ML-r2SCAN+rVV10 shifted to the HSE06 gap gives Ca5CdSe6 [C2/m] an optical absorption edge at 1 μm⁻¹ (direct transitions only) of 3.29 eV.

ML-r2SCAN+U predicts that MgCr4NiF16 [C2/c] has a hole effective mass along c of 16.9 m0.

ML-r2SCAN predicts that Sc7Ni2Te2 [Imm2] has a bulk modulus (K) of 76 GPa.

ML-r2SCAN predicts that La3Ta9Ga7 [P4/mmm] has an interband imaginary permittivity ε″ at 0.75 eV of 41.3.